Output of a DFT surrogate for known or invented materials (not first-principles results):

1. non-crystalline As₃₃S₃₅Sb₂₉Te₃: ML-r2SCAN with HSE06's shift (remark: a learned potential made the glass; this method failed a lab check) estimated Tauc gap 1.06 eV
2. CaMg(CO3)2 in R-3, F on O's site: ML-HSE06 (remark: further charges may be stable) transition level above valence band (+1/0) 4.01 eV